Surrogate-model predictions

When an iodine substitutional on oxygen neighboring an aluminum substitutional on zirconium in ordered Hf₀.₅Zr₀.₅O₂ (Pc, monoclinic) (ordered alloy phase) is calculated with ML-HSE06, the pairing energy (positive means attraction) for E_F = E_v + E_g/2 is 1.56 eV.
When beryllium in an interstitial position neighboring a silicon substitutional on aluminum in alpha-alumina (R3̄c, rhombohedral) is calculated with ML-estimated HSE06, the pairing energy (positive means attraction) for E_F = E_v + E_g/2 is -0.74 eV.
When beryllium in an interstitial position neighboring a titanium substitutional on hafnium in monoclinic hafnium oxide is calculated with ML-estimated HSE06, the pairing energy (positive means attraction) for Ti_Hf¹⁻ + Beᵢ⁰ -> (Ti_Hf–Beᵢ)¹⁻ is 0.44 eV.
We ran ML-estimated HSE06 on oxygen in an interstitial position neighboring a ruthenium substitutional on germanium in zinc-blende Si₀.₅Ge₀.₅ (ordered alloy phase) and found that its pairing energy (positive means attraction) for Ru_Ge⁰ + Oᵢ⁰ -> (Ru_Ge–Oᵢ)⁰ is 0.61 eV.
When a vacancy on the antimony sublattice neighboring a germanium substitutional on gallium in zinc-blende gallium antimonide is calculated with ML-predicted HSE06, the pairing energy (positive means attraction) for p-type limit, E_F = E_v is 0.28 eV.
When Pd on Si's site next to Pd on Si's site in diamond cubic Si (Fd-3m) is calculated with ML-estimated HSE06, the pairing energy (positive means attraction) for neutral defects is 1.27 eV.
We ran surrogate HSE06 on hydrogen in an interstitial position neighboring an arsenic substitutional on silicon in 3C-silicon carbide and found that its pairing energy (positive means attraction) for n-type limit, E_F = E_c is 0.42 eV.
When vanadium in an interstitial position neighboring a vacancy on the phosphorus sublattice in 3C-gallium phosphide is calculated with ML-HSE06, the pairing energy (positive means attraction) for n-type limit, E_F = E_c is 2.28 eV.
When iron in an interstitial position neighboring an aluminum substitutional on zirconium in zirconium silicate (I4₁/amd, tetragonal) is calculated with ML-predicted HSE06, the pairing energy (positive means attraction) for E_F = E_v + E_g/2 is 1.04 eV.
We ran ML-estimated HSE06 on Ag on In's site next to C on In's site in CuAu-I ordered InGaAs2 (P-4m2) (an ordered alloy) and found that its pairing energy (positive means attraction) for n-type limit, E_F = E_c is 0.68 eV.
We ran ML-predicted HSE06 on nitrogen in an interstitial position neighboring copper in an interstitial position in wurtzite zinc oxide and found that its pairing energy (positive means attraction) for Cuᵢ¹⁺ + Nᵢ¹⁻ -> (Cuᵢ–Nᵢ)⁰ is 1.2 eV.
We ran ML-predicted HSE06 on a lithium substitutional on indium neighboring an aluminum substitutional on gallium in IGZO (P2/m, monoclinic) (ordered alloy phase) and found that its pairing energy (positive means attraction) for Al_Ga⁰ + Li_In¹⁻ -> (Al_Ga–Li_In)¹⁻ is 0.03 eV.
We ran estimated HSE06 on chromium in an interstitial position neighboring an yttrium substitutional on gallium in monoclinic gallium oxide and found that its pairing energy (positive means attraction) for Y_Ga⁰ + Crᵢ²⁺ -> (Y_Ga–Crᵢ)²⁺ is 0.07 eV.
We ran surrogate HSE06 on nitrogen in an interstitial position neighboring carbon in an interstitial position in germanium-I and found that its pairing energy (positive means attraction) for neutral defects is 2.52 eV.
When a molybdenum substitutional on indium neighboring a lutetium substitutional on indium in bixbyite indium oxide (Ia3̄, cubic) is calculated with ML-predicted HSE06, the pairing energy (positive means attraction) for Lu_In⁰ + Mo_In¹⁺ -> (Lu_In–Mo_In)¹⁺ is 0.05 eV.
We ran ML-predicted HSE06 on Ga on W's site next to O on Se's site in 2H-WSe2 (P63/mmc) and found that its pairing energy (positive means attraction) for neutral defects is 0.26 eV.